Rough figures, taken from calculations and perturbed at random

| crystal | space group | system | theory | remark | result |
|---|---|---|---|---|---|
| GeO2 | P3121 | H migration by the interstitial mechanism, α-quartz, charge +1 | approximate DFT-r2SCAN | - | barrier to long-range migration in three dimensions 0.33 eV |
| SiC | F-43m | Sb migration by the interstitial mechanism, 3C, charge +3 | approximate DFT-r2SCAN | r2SCAN's barrier changed by -0.59 eV from the smaller supercell to the larger, so it may not be converged in the cell's size; In r2SCAN a form with the displaced host atom further from the guest, or the host further rearranged, lies up to 0.5 eV below the lowest compact form | barrier to long-range migration in three dimensions 3.25 eV |
| LiTaO3 | R3c | Hf migration by the interstitial mechanism, rhombohedral, charge +4 | approximate DFT-HSE06 | - | (0 0 1) in-plane migration barrier 4.75 eV |
| ZnO | P63mc | Cd migration by the vacancy mechanism, wurtzite, on Zn's site, paired with a vacancy of Zn, charge -2 | approximate DFT-r2SCAN | - | barrier to long-range migration in three dimensions 1.09 eV |
| SiGe | F-43m | P migration by the interstitial mechanism, ordered zinc-blende, charge +1 | approximate DFT-HSE06 | - | barrier to long-range migration in three dimensions 0.57 eV |